Surrogate-model predictions

Task: estimate the ML-estimated r²SCAN+rVV10 result for NiB(110) [Cmcm] grown on BaMg2Bi2(10-11) [P-3m1] (remark: this method failed a lab check: work of separation).
Answer: work of separation 1.68 J/m²

Q: What does ML-estimated r²SCAN+rVV10 give for Ti3InN(110) [Pm-3m] grown on Cr3Si(100) [Pm-3n]?
A: The work of separation is 4.66 J/m².